Estimates, from a fitted model

For each compound: ML-estimated ε_0; ML-estimated volume per atom [Å³]; ML-estimated band gap energy [electronvolts]; ML-estimated enthalpy of formation [eV/at.]; ML-estimated electronic permittivity
Al₂Ga₃As₅ is 12, 23, 1.94, -0.51, 9.7
Sr₂Ce₃EuTa₄O₁₈ is 28, 13.8, 3.06, -3.51, 4.21